Estimated by a model fitted to DFT

{"formula": "HfO2", "sg": "Pca21", "case": "K on Hf's site next to S on O's site", "xc": "estimated HSE06", "remark": "shallow levels aren't counted", "(+/3+) thermodynamic transition level above the valence band edge [eV]": 1.6}